Output of a DFT surrogate (not simulated directly).

Q: What does ML-r2SCAN+U give for BaSr₂CuF₈ (P1̄)?
A: The ΔHf is -3.6 eV atom⁻¹.

Task: estimate the ML-r²SCAN result for La₄ThPo₅ (I4/m).
Answer: ΔHf -1.4 eV atom⁻¹

Q: What does ML-r2SCAN+U give for RbCo₃P₃O₈F₆ (C2/c)?
A: The ΔHf is -2.5 eV atom⁻¹.

Task: estimate the ML-r2SCAN+rVV10 result for SnCl₂ (P3̄m1).
Answer: ΔHf -1.1 eV atom⁻¹